Estimates from a network trained on simulations for materials that may not exist:

| Crystal | Functional | Remark | Electron barrier from the first layer into the second [eV] |
|---|---|---|---|
| ZnCdSe (Zn content 25%)/CdSTe (Te content 6.25%) heterostructure, (001) orientation, at the in-plane lattice constant of ZnTe | ML-HSE06 with spin–orbit coupling | this method failed a lab check | 0.00 |
| In0.1875Al0.6875Ga0.125N/Cd0.0625Zn0.9375O on Al0.1875Ga0.8125N(0001) | ML-HSE06 with spin–orbit coupling | this method failed a lab check | -0.77 |
| Al0.9375Ga0.0625As0.6875P0.3125/GaAs0.5625P0.4375 on GaAs0.8125P0.1875(001) | ML-HSE06 with spin–orbit coupling | this method failed a lab check | 0.33 |
| CdS0.4375Se0.3125Te0.25/Zn0.625Cd0.375Se0.375Te0.625 heterostructure, (001) orientation, at the in-plane lattice constant of ZnTe | ML-HSE06 with spin–orbit coupling | this method failed a lab check | 0.58 |
| In0.0625Al0.9375N/In0.375Al0.625N on GaN(0001) | ML-HSE06 with spin–orbit coupling | this method failed a lab check | -1.38 |
| InGaN (In content 25%)/InGaN (In content 18.75%) heterostructure, (0001) orientation, at the in-plane lattice constant of In0.0625Al0.9375N | ML-HSE06 with spin–orbit coupling | this method failed a lab check | 0.15 |
| InAs/In0.625Al0.1875Ga0.1875As0.375Sb0.625 on In0.6875Ga0.3125As(001) | ML-HSE06 with spin–orbit coupling | this method failed a lab check | 0.66 |
| AlGaAs (Al content 81.25%)/InP heterostructure, (110) orientation, at the in-plane lattice constant of InP | ML-HSE06 with spin–orbit coupling | this method failed a lab check | -0.44 |
| InGaP (In content 31.25%)/InGaAs (In content 50%) heterostructure, (110) orientation, at the in-plane lattice constant of GaAs | ML-HSE06 with spin–orbit coupling | this method failed a lab check | -0.49 |
| AlGaN (Al content 12.5%)/In0.0625Al0.625Ga0.3125N heterostructure, (10−10) orientation, at the in-plane lattice constant of GaN | ML-HSE06 with spin–orbit coupling | this method failed a lab check | 0.31 |
| InGaAs (In content 50%)/CdSTe (Te content 18.75%) heterostructure, (001) orientation, at the in-plane lattice constant of In0.25Ga0.75As | ML-HSE06 with spin–orbit coupling | this method failed a lab check | -0.05 |
| AlAs0.5625Sb0.4375/In0.0625Al0.9375Sb on In0.625Ga0.375As(001) | ML-HSE06 with spin–orbit coupling | this method failed a lab check | 0.08 |
| ZnSe0.75Te0.25/In0.8125Al0.1875As0.5625P0.4375 on ZnS0.375Te0.625(110) | ML-HSE06 with spin–orbit coupling | this method failed a lab check | -0.27 |
| Zn0.9375Cd0.0625Te/CdS0.625Te0.375 on GaSb(001) | ML-HSE06 with spin–orbit coupling | this method failed a lab check | -1.10 |
| In0.6875Al0.3125As0.1875P0.8125/In0.9375Al0.0625As0.8125Sb0.1875 on InP(110) | ML-HSE06 with spin–orbit coupling | this method failed a lab check | -0.49 |
| In0.0625Ga0.9375As0.9375P0.0625/In0.25Ga0.75As0.0625P0.9375 heterostructure, (001) orientation, at the in-plane lattice constant of Si0.875Sn0.125 | ML-HSE06 with spin–orbit coupling | this method failed a lab check | 0.28 |
| GaAsP (P content 6.25%)/Al0.8125Ga0.1875As0.8125P0.1875 heterostructure, (110) orientation, at the in-plane lattice constant of In0.1875Al0.5625Ga0.25As | ML-HSE06 with spin–orbit coupling | this method failed a lab check | 0.35 |
| In0.875Al0.125P0.9375Sb0.0625/Cd0.125Mg0.875S0.9375Se0.0625 on GaSb(001) | ML-HSE06 with spin–orbit coupling | this method failed a lab check | 0.68 |
| InAlAs (In content 87.5%)/AlAsP (P content 50%) heterostructure, (001) orientation, at the in-plane lattice constant of InP | ML-HSE06 with spin–orbit coupling | this method failed a lab check | 0.40 |
| In0.1875Al0.0625Ga0.75As/Al0.5625Ga0.4375As0.25Sb0.75 on InP(001) | ML-HSE06 with spin–orbit coupling | this method failed a lab check | 0.82 |
| MgSe/AlGaAs (Al content 62.5%) heterostructure, (110) orientation, at the in-plane lattice constant of GaAs | ML-HSE06 with spin–orbit coupling | this method failed a lab check | 0.09 |
| InAsSb (Sb content 18.75%)/AlGaSb (Al content 68.75%) heterostructure, (001) orientation, at the in-plane lattice constant of GaSb | ML-HSE06 with spin–orbit coupling | this method failed a lab check | 1.36 |
| InSbP (P content 93.75%)/GaSb heterostructure, (001) orientation, at the in-plane lattice constant of GaSb | ML-HSE06 with spin–orbit coupling | this method failed a lab check | 0.47 |
| SiGe (Ge content 6.25%)/GaAsP (P content 18.75%) heterostructure, (110) orientation, at the in-plane lattice constant of GaAs | ML-HSE06 with spin–orbit coupling | this method failed a lab check | 0.45 |